Neural-network predictions for real and hypothetical materials (not calculations)

Crystal  Space group  Method  Resistivity at 300 K [μΩ cm]
Pd5InSn  P21/m  ML-DFT-r2SCAN  8
orthorhombic C3 Fe2 Hf3 Zr1  Fmmm  ML-DFT-r2SCAN  41
monoclinic Ir1 Pt3 Sb8  P2/m  ML-DFT-r2SCAN  23
tetragonal Al5 Mg2  I4/mmm  ML-DFT-r2SCAN  7
monoclinic Cd1 Ga3 Mo2 Th4 V4  P2_1/m  ML-DFT-r2SCAN  141
IrCuAu  P4/nmm  ML-DFT-r2SCAN  10
tetragonal In4 Ir2 La1 W1  I-4m2  ML-DFT-PBEsol  68
Ti11Sb5  I422  ML-PBEsol + spin-orbit coupling  154
hexagonal Au2 Cd1  P6_3/mmc  ML-DFT-r2SCAN  9
hexagonal V3Ga (vanadium-gallium)  P6_3/mmc  ML-DFT-r2SCAN  80
tetragonal In1 Pt5 Sn1  P4/mmm  ML-PBEsol + spin-orbit coupling  19
hexagonal Mg2 Pt1 Si1  P6_3/mmc  ML-PBEsol + spin-orbit coupling  15